1. triclinic C13H16Br2U (space group P-1, no. 2): ML-hybrid DFT (HSE06) estimated bandgap 3.2 eV
2. LiAg5Br2Cl4 (space group Amm2): ML-hybrid DFT (HSE06) estimated bandgap 2.5 eV